Machine-learning estimates for materials that may not exist (not first-principles results):

We ran ML-r2SCAN meta-GGA on BaCa₂Ge₃O₉ (P1̄) (remark: without LO-TO splitting) and found that its ω_max(Γ) is 860 cm⁻¹.
When TiHf7 (Cmmm) is calculated with ML-r2SCAN meta-GGA, the free-carrier plasma frequency is 3.47 eV.
When Te substituting for I in Al₁₆P₈I₁₃Br₁₁ (P1) is calculated with an ML model of the study of a defect (r²SCAN+rVV10, against HSE06's band edges) (remark: further charges may be stable), the defect formation energy (DFE) with E_F at the center of the band gap, under defect-favoring growth conditions is 0.57 eV.
We ran ML-r²SCAN+rVV10 on BaAg₂SnTe₃Se (Cm) and found that its conduction-band effective mass is 0.28 m0.
We ran ML-r²SCAN+rVV10 with HSE06 band edges on Cu₃Au(111) in contact with γ-LiAlO2-structured LiAlO₂(100) and found that its n-type Schottky barrier is 2.71 eV.
We ran ML-r2SCAN meta-GGA on Sn7O3 (C2/m) and found that its heat of formation is -0.72 eV atom⁻¹.
When amorphous Pb37Si31W17La15 oxide is calculated with ML-r²SCAN+rVV10 (remark: a learned potential made the glass), the ΔE_form is -2.53 eV atom⁻¹.
We ran ML-r2SCAN meta-GGA on Al and Ti on each other's sites in TiAl2 (Cmmm) (charge: 0) and found that its antisite pair formation energy (nearby sites) is 1.60 eV.
We ran ML-r²SCAN and r²SCAN+rVV10 on CsSmS₂ (P6₃/mmc) and found that its static relative permittivity is 11.8.
When SrRh2Ge4 (C2/m) is calculated with ML-r2SCAN meta-GGA, the bulk modulus B is 90 GPa.
When a GdB₆/GaAs(001) stack is calculated with ML-r²SCAN with HSE06 band edges (remark: this method failed a lab check; 4f levels left out), the n-type Schottky barrier is 0.37 eV.
When MoO(PO₄)N (P1̄) is calculated with ML-HSE06+D3, the heat of formation is -1.72 eV atom⁻¹.
We ran ML-r2SCAN meta-GGA on Nb3Au on amorphous Al2O3 with 2 O/nm² between them (remark: a learned potential made the glass; this method failed a lab check) and found that its effective work function is 4.14 eV.
We ran ML-r²SCAN+rVV10 with HSE06 band edges on ScAlO₃(100) covered by TiW(111) [bcc (111)] (remark: this method failed a lab check) and found that its n-type Schottky barrier is 1.89 eV.
When largely disordered W3Ba on amorphous Al2O3 with 4.5 O/nm² between them is calculated with ML-r2SCAN meta-GGA (remark: a learned potential made the glass; this method failed a lab check), the effective work function is 3.04 eV.
When ZrMoO₄ (I4₁/amd) is calculated with ML-r²SCAN+U and HSE06, the high-frequency dielectric constant is 5.75.